Estimated by a model fitted to DFT

Crystal, Theory, Remark, Result
film of Im-3m Na(110) on P-3m1 PtTe2(0001), surrogate r²SCAN+rVV10, -, separation work 0.94 J/m^2
I4/mcm W5Si3(110) on R-3m HgIn(01-12), surrogate r²SCAN+rVV10, -, separation work 2.34 J/m^2
YB-terminated YB2(11−21) covered by Re(0001), surrogate r²SCAN+rVV10, "this method has passed no lab check, and failed one on pairs that react", ideal work of separation (W_sep) 4.28 J/m^2
film of P6/mmm MgB2(10-10) on P6222 NbSi2(0001), surrogate r²SCAN+rVV10, -, separation work 3.47 J/m^2